Machine-learning estimates, not calculations

[surrogate r²SCAN+rVV10] Ag(100) grown on HfIr3(100): work of separation (WoS) = 3.35 J/m^2
[surrogate r²SCAN+rVV10] YNi2(100) grown on t-ZrO2(001) (remark: this method failed a lab check: work of separation): work of separation (WoS) = 2.43 J/m^2
[surrogate r²SCAN+rVV10] CuAl(11-2) grown on LaGa2(10-12): work of separation (WoS) = 2.11 J/m^2
[surrogate r²SCAN+rVV10] Sr2Nb5O9(001) grown on Te(10-10) (remark: this method failed a lab check: work of separation): work of separation (WoS) = 1.03 J/m^2